ML estimates for materials that may not exist (not first-principles results):

- interface of In0.3125Al0.6875Sb with In0.5625Al0.4375As0.125Sb0.875 (substrate: CdTe(001)): ML-HSE06 + SOC (remark: this method failed a lab check) VBO (In0.3125Al0.6875Sb relative to In0.5625Al0.4375As0.125Sb0.875) -0.04 eV
- interface of GaAs0.4375Sb0.5625 with Al0.125Ga0.875Sb (substrate: InP(001)): ML-HSE06 + SOC (remark: this method failed a lab check) VBO (GaAs0.4375Sb0.5625 relative to Al0.125Ga0.875Sb) -0.35 eV
- interface of Cd0.4375Mg0.5625S with AlAs0.5625P0.4375 (substrate: GaAs(001)): ML-HSE06 + SOC (remark: this method failed a lab check) VBO (Cd0.4375Mg0.5625S relative to AlAs0.5625P0.4375) -1.45 eV
- Si0.09375Ge0.90625/Si on Si0.5Ge0.5(001): ML-HSE06 + SOC (remark: this method failed a lab check) VBO (Si0.09375Ge0.90625 relative to Si) 0.70 eV
- In0.75Al0.0625Ga0.1875As/In0.3125Al0.6875As0.625P0.375 on InSb(001): ML-HSE06 + SOC (remark: this method failed a lab check) VBO (In0.75Al0.0625Ga0.1875As relative to In0.3125Al0.6875As0.625P0.375) 0.17 eV
- interface of In0.3125Ga0.6875As0.375Sb0.625 with Zn0.125Cd0.8125Mg0.0625Se (substrate: GaSb(110)): ML-HSE06 + SOC (remark: this method failed a lab check) VBO (In0.3125Ga0.6875As0.375Sb0.625 relative to Zn0.125Cd0.8125Mg0.0625Se) 1.38 eV
- In0.375Al0.125Ga0.5As/In0.4375Ga0.5625As0.75Sb0.25 on InP(001): ML-HSE06 + SOC (remark: this method failed a lab check) VBO (In0.375Al0.125Ga0.5As relative to In0.4375Ga0.5625As0.75Sb0.25) -0.33 eV
- interface of AlP with In0.125Ga0.875P (substrate: AlAs0.8125Sb0.1875(001)): ML-HSE06 + SOC (remark: this method failed a lab check) VBO (AlP relative to In0.125Ga0.875P) -0.55 eV
- In0.0625Al0.9375As0.9375P0.0625/AlP on GaAs(001): ML-HSE06 + SOC (remark: this method failed a lab check) VBO (In0.0625Al0.9375As0.9375P0.0625 relative to AlP) 0.39 eV
- interface of Hg0.625Zn0.375Te with MgTe (substrate: CdTe(001)): ML-HSE06 + SOC (remark: this method failed a lab check) VBO (Hg0.625Zn0.375Te relative to MgTe) 1.04 eV
- interface of ZnS with Si0.875Ge0.03125Sn0.09375 (substrate: GaP(001)): ML-HSE06 + SOC (remark: this method failed a lab check) VBO (ZnS relative to Si0.875Ge0.03125Sn0.09375) -1.75 eV
- interface of Cd0.5Mg0.5Se with In0.5625Al0.4375As0.25P0.75 (substrate: InP(001)): ML-HSE06 + SOC (remark: this method failed a lab check) VBO (Cd0.5Mg0.5Se relative to In0.5625Al0.4375As0.25P0.75) -0.79 eV
- interface of In0.75Ga0.25As with In0.1875Ga0.8125As (substrate: In0.375Al0.625As(001)): ML-HSE06 + SOC (remark: this method failed a lab check) VBO (In0.75Ga0.25As relative to In0.1875Ga0.8125As) 0.06 eV
- interface of In0.125Ga0.875P with In0.375Al0.125Ga0.5As (substrate: AlP(001)): ML-HSE06 + SOC (remark: this method failed a lab check) VBO (In0.125Ga0.875P relative to In0.375Al0.125Ga0.5As) -0.73 eV
- interface of In0.625Ga0.375As with GaSb (substrate: AlSb(001)): ML-HSE06 + SOC (remark: this method failed a lab check) VBO (In0.625Ga0.375As relative to GaSb) -0.38 eV
- In0.75Ga0.25As0.1875P0.8125/Si0.4375Ge0.5625 on AlAs0.8125Sb0.1875(110): ML-HSE06 + SOC (remark: this method failed a lab check) VBO (In0.75Ga0.25As0.1875P0.8125 relative to Si0.4375Ge0.5625) -0.60 eV